| Compound | Space group | Theory | Hole mass (along c) [m_e] |
|---|---|---|---|
| C6H14N4O8Mo2 | Cc, monoclinic | ML-r²SCAN+rVV10 | 8 |
| KRh(TiO3)2 | P21/m | ML-r2SCAN meta-GGA | 15 |
| CaSnF6 | P-31c, trigonal | ML-r2SCAN meta-GGA | 17 |
| Sn3FrSbTe5 | R3m, rhombohedral | ML-r²SCAN+rVV10 | 0.7 |
| BaNa3As2 | Immm, orthorhombic | ML-r²SCAN+rVV10 | 1.4 |
| Mo2ZrO8 | P-3m1, trigonal | ML-r²SCAN+rVV10 | 6 |
| CoAgGeF6 | P312, trigonal | ML-r²SCAN+U | 5 |
| LiRb16Cs7Cl24 | P-3m1, trigonal | ML-r²SCAN+rVV10 | 11 |
| CaGe7P12 | R-3 | ML-r2SCAN meta-GGA | 0.5 |
| K2AlP2S7 | C2/m | ML-r²SCAN+rVV10 | 5 |
| RbBaYCl6 | Pmm2 | ML-r²SCAN+rVV10 | 7 |
| TiZnCa2O5 | I4_1/a, tetragonal | ML-r2SCAN meta-GGA | 2.0 |
| RbCrP2O5S2 | C2 | ML-r2SCAN meta-GGA | 8 |
| InIr2Nb2Sb | I-42d, tetragonal | ML-r2SCAN meta-GGA | 0.8 |
| In2TlNaTe2Se2 | R-3m, rhombohedral | ML-r2SCAN meta-GGA | 1.0 |
| palmierite (K2PbS2O8) | - | ML-r2SCAN meta-GGA | 6 |
| Ga4SiSe7 | Pc, monoclinic | ML-r²SCAN+rVV10 | 2.1 |
| MgSr2Te3 | Immm, orthorhombic | ML-r²SCAN+rVV10 | 0.6 |
| W3MoAl8Sr9Ba3O36 | P1, triclinic | ML-r2SCAN meta-GGA | 2.8 |
| K2TiTa6O18 | R-3, rhombohedral | ML-r2SCAN meta-GGA | 6 |
| CuNaCl2 | I-42d, tetragonal | ML-r²SCAN+rVV10 | 4 |
| LaBiSnS4 | Imma | ML-r2SCAN meta-GGA | 0.7 |
| C10H10Cl2 | P2_1, monoclinic | ML-r²SCAN+rVV10 | 4 |
| CaMg2S3O12 | P6_3/m, hexagonal | ML-r2SCAN meta-GGA | 9 |